ML estimates for possibly hypothetical materials (not calculations).

Task: estimate the ML-DFT (r2SCAN) result for Ba5Sr15B12Cl4O36 (space group P21).
Answer: gap slope with pressure 51 meV/GPa

Q: What does ML-DFT (r2SCAN) give for CuAs4N7 (space group Pmn21)?
A: The hydrostatic bulk modulus is 69 GPa.

Q: What does ML-r²SCAN+rVV10 give for Ag2ScAlSe4 (space group I-4)?
A: The Debye temperature is 161 K.

Q: What does ML-DFT (r2SCAN) give for KGa3Cr8S16 (space group P-4m2)?
A: The net moment is 0.758 μB/atom.

Task: estimate the ML-r²SCAN+SOC result for Sb(SO4)Br3 (space group P212121).
Answer: conduction spin splitting 1.0 meV

Task: estimate the ML-DFT (r2SCAN) result for BaSiZr2 (space group Cmcm).
Answer: Debye temperature 244 K

Q: What does ML-r²SCAN+rVV10 give for Pt2RhSe6 (space group C2/m)?
A: The density is 8.36 g/cm³.

Task: estimate the ML-r²SCAN+U shifted to the HSE06 gap result for Ca2Mn3NiO6 (space group Pnnm).
Answer: refractive index at long wavelengths 2.04

Task: estimate the ML-DFT (r2SCAN) result for Li3Zn10In3Te15S (space group C2221).
Answer: net moment 0.000 μB/atom

Q: What does ML-r²SCAN with HSE06 band edges give for Bi vacancy in NiBiO2Br (space group Cmcm) (remark: further charges may be stable)?
A: The transition level below conduction band (+1/0) is 2.83 eV.

Q: What does ML-r²SCAN+U shifted to the HSE06 gap give for CoFeBr4 (space group Iba2)?
A: The birefringence at 589 nm is 0.077.

Task: estimate the ML-DD-r²SCANH with spin-orbit coupling result for KGaI4 (space group P1).
Answer: excess of the least direct gap over the band gap by DD-r2SCANH 0.058 eV

Q: What does ML-r²SCAN+rVV10 give for CsGdPtSe3 (space group Cmcm)?
A: The highest phonon frequency is 225 cm-1.

Q: What does ML-DFT (r2SCAN) give for MgGeN2 (magnesium germanium nitride) (space group C222) (temperature: 300 K)?
A: The median free path (heat carriers) is 223 nm.

Task: estimate the ML-r²SCAN+rVV10 result for Sr3Nb2As9Se2 (space group I4/mmm).
Answer: interband ε2 (0.5 eV) 24.2

Task: estimate the ML-DFT (r2SCAN) result for Ba2ZnCrN4 (space group I-42m).
Answer: estimated least direct gap slope with log volume -1.04 eV